These calculated values have been blurred a little, so none is exact

{"compound": "aluminum nitride (AlN)", "space_group": "P6₃mc, #186", "system": "silicon diffusing interstitially, wurtzite, net charge 0", "method": "approximate r²SCAN", "migration energy in the (0 0 1) plane [eV]": 0.4}
{"compound": "zirconium oxide (ZrO₂)", "space_group": "P2₁/c, #14", "system": "diffusion of zirconium-site indium via zirconium vacancies, monoclinic, net charge -5", "method": "approximate r²SCAN", "remark": "The guest and the vacancy have formal charges of one sign, so they may repel, and be kept together only by the definition", "migration energy along [0 0 1] [eV]": 1.84}
{"compound": "MoS2", "space_group": "P63/mmc", "system": "Li migration by the interstitial mechanism, bulk 2H, charge +1", "method": "approximate HSE", "migration energy in the (0 0 1) plane [eV]": 0.3}
{"compound": "Ni", "space_group": "Fm3̄m, #225", "system": "carbon diffusing interstitially, fcc", "method": "approximate r²SCAN", "migration barrier in all three dimensions [eV]": 1.6}
{"compound": "Si3N4", "space_group": "P63/m", "system": "Br migration by the interstitial mechanism, β-phase, charge +1", "method": "approximate HSE", "migration energy along [0 0 1] [eV]": 0.48}
{"compound": "zinc selenide (ZnSe)", "space_group": "F4̄3m, #216", "system": "antimony diffusing interstitially, zinc-blende, singly positive", "method": "approximate r²SCAN", "migration barrier in all three dimensions [eV]": 0.04}
{"compound": "Ru", "space_group": "P6₃/mmc, #194", "system": "diffusion of ruthenium-site chromium via ruthenium vacancies, hcp", "method": "approximate r²SCAN", "migration barrier in all three dimensions [eV]": 2.48}
{"compound": "YF3", "space_group": "Pnma", "system": "Ag migration by the interstitial mechanism, orthorhombic, charge 0, unpaired electrons: 1", "method": "approximate HSE", "migration energy along [0 1 0] [eV]": 0.91}
{"compound": "MgO", "space_group": "Fm-3m", "system": "N migration by the interstitial mechanism, rock-salt, charge -1", "method": "approximate r²SCAN", "migration barrier in all three dimensions [eV]": 0.99}
{"compound": "Ge", "space_group": "Fd3̄m, #227", "system": "magnesium diffusing interstitially, diamond-cubic, doubly positive", "method": "approximate HSE", "migration barrier in all three dimensions [eV]": 0.1}
{"compound": "cadmium telluride (CdTe)", "space_group": "F4̄3m, #216", "system": "nitrogen diffusing interstitially, zinc-blende, net charge 0, unpaired electrons: 1", "method": "approximate r²SCAN", "remark": "The search reached its limit of time before it had tried every likely hop, so a lower path is likelier than usual", "migration barrier in all three dimensions [eV]": 0.54}
{"compound": "Pt", "space_group": "Fm3̄m, #225", "system": "diffusion of platinum-site silver via platinum vacancies, fcc", "method": "approximate r²SCAN", "migration barrier in all three dimensions [eV]": 0.88}
{"compound": "HfO2", "space_group": "P21/c", "system": "C migration by the vacancy mechanism, monoclinic, on O's site, paired with a vacancy of O, charge 0", "method": "approximate r²SCAN", "migration energy along [0 1 0] [eV]": 2.75}
{"compound": "aluminum oxide (Al₂O₃)", "space_group": "R3̄c, #167", "system": "hydrogen diffusing interstitially, corundum, singly negative", "method": "approximate HSE", "migration barrier in all three dimensions [eV]": 1.08}
{"compound": "yttrium aluminum oxide (Y₃Al₅O₁₂)", "space_group": "Ia3̄d, #230", "system": "zinc diffusing interstitially, garnet, doubly positive", "method": "approximate HSE", "migration barrier in all three dimensions [eV]": 0.2}
{"compound": "Nb", "space_group": "Im3̄m, #229", "system": "diffusion of niobium-site tantalum via niobium vacancies, bcc", "method": "approximate r²SCAN", "migration barrier in all three dimensions [eV]": 0.49}